ML estimates.

ML-r²SCAN run on Hf4Zn4In2Ru (Pmm2) (remark: probably metallic, and in good metals electrons carry most of the heat) finished: minimum lattice contribution to the thermal conductivity = 0.720 W m-1 K-1
ML-r²SCAN run on Ta₄NbCo₅ (P4/mmm) finished: RMS Fermi velocity = 4.40 ×10⁵ m/s
ML-r2SCAN shifted to the HSE06 gap run on Sr₄BiO(AsO₄)₃ (P2₁/m) finished: birefringence Δn at 589 nm = 0.036
ML-r²SCAN run on PdRuBi₄ (P2/m) finished: elastic stiffness C66 = 44.4 GPa
ML-r2SCAN shifted to the HSE06 gap run on KSr₃As₂H (Pnma) finished: refractive index at a wavelength of 589 nm = 2.92
ML-r²SCAN run on In₅Ga₂Bi₄ (P2/m) finished: R at λ = 650 nm = 80.3 %
ML-r²SCAN run on Hf₂USi₂ (P4/mbm) finished: real part of the relative permittivity at 633 nm = 4.0
ML-r2SCAN+rVV10 run on CaI2 (Pnnm), at 300 K finished: phonon thermal diffusivity = 1.29 mm²/s
ML-r²SCAN run on Ca₂Zn₆Si₃C (P2₁/m) finished: elastic stiffness C11 = 149 GPa
ML-r2SCAN+U run on Ca₂MoO₄F (C2/m) finished: slope of ln(magnetic moment) vs. ln(volume) = 0.22
ML-r2SCAN shifted to the HSE06 gap with spin–orbit coupling run on Pb₅Se₂I₃Cl₃ (C2/m) finished: long-wavelength Δn = 0.257
ML-HSE06 with spin–orbit coupling run on In0.625Al0.375P/ZnSe on Si0.25Ge0.75(001) finished: estimated bandgap of ZnSe = 2.27 eV
ML-DD-r2SCANH with spin-orbit coupling run on LiAu₃ZrTe₄ (P4̄3m) finished: DD-r2SCANH minimum direct gap minus fundamental gap = 0.012 eV
ML-r2SCAN+rVV10 run on Nd₃CdO₂(InH₄)₂Br₃F₂ (P3) (remark: 4f moments left out) finished: net magnetization = 0.000 Bohr magnetons per atom
ML-r²SCAN run on Sr₃Pt₇In₂ (R3̄m) finished: real part of the relative permittivity at 633 nm = -6.9
ML-r²SCAN run on Zr₂Pd₁₄Si₃ (R3̄m) finished: calculated density = 10.1 g cm⁻³
ML-r²SCAN run on FeAg₂Bi₂Pd₄Pt₂ (F4̄3m) finished: universal elastic anisotropy index = 1.10
ML-r2SCAN+U run on K₃₃Sn₉O₃₄ (R3) finished: estimated direct gap E_g^dir = 1.20 eV
ML-GW (G0W0@r2SCAN) run on Er₂O₂Se (P3̄m1) (remark: 4f levels left out) finished: estimated direct gap E_g^dir = 4.15 eV
ML-r2SCAN+rVV10 run on (001)-oriented α-UO₂(OH)₂ surface finished: estimated band gap at the surface = 2.13 eV
ML-r2SCAN shifted to the HSE06 gap with spin–orbit coupling run on Tl₂Pb₂Br₅F (P4/n) finished: direct optical absorption onset E_onset at 10 μm⁻¹ = 3.37 eV
ML-r2SCAN+rVV10 run on P3̄m1 MgO₂H₂(0001)/Immm RbO(011) interface finished: interface dipole Δ = -0.26 eV
ML-r2SCAN with HSE06's shift run on glassy GeWBInOx (Ge:W:B:In = 27:26:25:22) (remark: a learned potential made the glass; this method failed a lab check) finished: refractive index (633 nm) = 1.775
ML-r²SCAN run on Sr7Li24ZrZn4 (C2/m) finished: interband ε_2 at 2 eV = 5.42